formula	space group	system	method	remark	result
Co2V2O7	Cc	-	ML-r²SCAN	-	energy of formation -2.05 eV per atom
FeS2	Pnnm	temp. 300 K	ML-r²SCAN	-	isotopically pure lattice thermal conductivity 63 W/(m K)
1L-WSSe (Se side down) on a NiTe2 electrode	-	-	ML-r2SCAN+rVV10	-	unrelaxed work of separation 0.30 J/m²
In0.5625Ga0.4375P/Zn0.3125Mg0.6875S heterostructure, strained to InP (001)	-	-	ML-HSE06 + spin-orbit coupling	this method failed a lab check	hole barrier from the first layer into the second 1.50 eV
CaBi2SiO6	P1	-	ML-r²SCAN	-	mean electron mass 0.74 electron masses
Si2Se	Cmcm	-	ML-r²SCAN	-	shear modulus 23.6 GPa
Mg5Mo3W2O15	Pnma	-	ML-DD-r2SCANH with spin-orbit coupling	-	predicted band gap 2.21 eV
Si39C41	I-4	silicon self-interstitial (Si_i)	ML-r2SCAN with HSE06 band edges	further charges may be stable	transition level above valence band (+1/0) 2.26 eV